1. Si–B–Al–O glass (19.5 at.% Si, 14.1 at.% B, 2.5 at.% Al and 63.9 at.% O): ML-r2SCAN+rVV10 (remark: a learned potential made the glass) energy of formation from the elements -2.82 eV per atom
2. amorphous Fe64B27Co9: ML-r2SCAN (remark: a learned potential made the glass) energy of formation from the elements -0.01 eV per atom
3. La–Nb–O glass (18.6 at.% La, 15.3 at.% Nb and 66.1 at.% O): ML-r2SCAN+rVV10 (remark: a learned potential made the glass) energy of formation from the elements -3.40 eV per atom
4. GeTeS glass (atomic ratio Ge:Te:S = 35:38:27): ML-r2SCAN+rVV10 (remark: a learned potential made the glass) energy of formation from the elements -0.08 eV per atom